Estimates from a network trained on simulations for materials that may not exist:

According to ML-r²SCAN+rVV10, Al3In8Ga7As18 (space group Pmc21) has a B$_{0}$ of 67 GPa. At the ML-r2SCAN meta-GGA level, Sm$_{7}$Sc$_{5}$In$_{6}$Co$_{14}$B$_{14}$Ru$_{7}$ (space group Cmmm) shows a B$_{0}$ of 146 GPa.